Values estimated by a neural network (not calculations)

crystal	space group	case	functional	remark	result
tetragonal AgGaGeS₄ (AGGS)	I4̄	-	ML-r²SCAN	-	largest longitudinal g 52 mV m/N
MgIn2Te4	I-4	-	ML-r2SCAN shifted to the HSE06 gap	-	refractive index at 589 nm (along c) 3.21
triclinic C₁₈I₃₄MnN₄O₁₄	P1̄	-	ML-r2SCAN+rVV10 shifted to the HSE06 gap	-	direct absorption at 589 nm 0.0 per μm
monoclinic Li₃TaBr₂Cl₆	C2/m	-	ML-r2SCAN+rVV10 shifted to the HSE06 gap	-	refractive index at 589 nm (along c) 2.07
amorphous (GeO₂)₀.₅₅₃(SiO₂)₀.₃₈₃(P₂O₅)₀.₀₆₄	-	-	ML-r2SCAN+rVV10	a learned potential made the glass	mean coordination of the cations 4.06
orthorhombic SrSc₂Ni₃Ag₉Sb₉	Pmm2	-	ML-r2SCAN+rVV10	-	states at Fermi level 0.333 per eV per atom
tetragonal Mg₃AgSb₃	P4mm	-	ML-r2SCAN+rVV10	-	cohesive energy with spin-orbit coupling 2.59 eV/atom
BaCaTe2	P63/mmc	-	ML-r2SCAN+rVV10	-	Poisson ratio 0.261
Y2ScPt	Fm-3m	-	ML-r²SCAN	-	absorption of a small sphere in water (700 to 1350 nm) 6.68 μm²/μm³
orthorhombic SrCoSeS	Cmcm	(111) face, from the bulk band edges	ML-r²SCAN	-	electron affinity 4.03 eV
tetragonal ZrNiPt₂B₄	P4mm	-	ML-r²SCAN	-	cohesive energy 6.27 eV/atom
Ra2PaIrO6	Fm-3m	-	ML-r²SCAN	-	Debye temperature 343 K
cubic Zn₂MoO₄	Fd3̄m	-	ML-r²SCAN	-	distance to the next valence band 0.000 eV
NaF(100) on top of BaZnO₂(011̄2)	-	-	ML-r2SCAN+rVV10	-	shortest distance across 2.14 Å
orthorhombic YAcO₃	Pnma	-	ML-r²SCAN	-	electron Frohlich coupling 2.55
orthorhombic HfMnP	Pnma	neutral missing manganese atom, Mn-rich limit	ML-r²SCAN	-	unrelaxed formation energy 1.55 eV
tetragonal La₂Pd₄CuP₃	P4̄m2	-	ML-r²SCAN	-	permittivity at 633 nm (ε2) 13.5
tetragonal Ca₂RhPd₂	I4̄c2	-	ML-r²SCAN	-	daylight through a 10 nm film 30.4 %
tetragonal ScRhIrB₂	I4̄m2	-	ML-r²SCAN	-	reflectance (633 nm) 50.0 %
tetragonal RbLuTiO₄	P4̄2₁m	-	ML-r²SCAN	-	density 5.87 g/cm³
Ni7Rh2O10	P2/m	-	ML-r2SCAN+U shifted to the HSE06 gap	-	efficiency of an ideal solar cell 0.5 μm thick by direct absorption 2.1 %
La6Ge4Pd7Pt4Au	Immm	-	ML-r²SCAN	-	elastic constant (C66) 32.8 GPa
MgO2	R-3m	-	ML-r2SCAN+U+rVV10	-	highest phonon frequency 959 cm-1
monoclinic CeCo₂Ge₂	P2₁	-	ML-r²SCAN	-	highest plasma frequency 2.01 eV
Rb5AgP2	P63/mmc	-	ML-r2SCAN+rVV10	-	electron mass (in the ab plane) 0.30 m_e
monoclinic BaRbTlTe₃	P2₁/m	-	ML-r2SCAN+rVV10 shifted to the HSE06 gap	-	refractive index at 589 nm 3.04
cubic KClF₃	Pm3̄m	-	ML-r2SCAN+U	-	vibrational free energy (100 K) 30.3 meV/atom
cubic PdTi₄S₈	F4̄3m	-	ML-r²SCAN	-	absorption of a small sphere in water (700 to 1350 nm) 6.91 μm²/μm³
KTiMn3Cd4Hg4Se13	I-4m2	-	ML-r2SCAN + SOC	-	r2SCAN gap with the coupling 0.54 eV
triclinic TlFe(GeO₃)(TeO₃)	P1	-	ML-r2SCAN+U+rVV10	-	largest atomic moment 3.88 μB
Y7Sc15NiRh7	Cmmm	-	ML-r²SCAN	-	hydrostatic bulk modulus 73 GPa
orthorhombic Ba₆Ni₇F₂₆	Immm	-	ML-r²SCAN	-	electron polaron binding 306 meV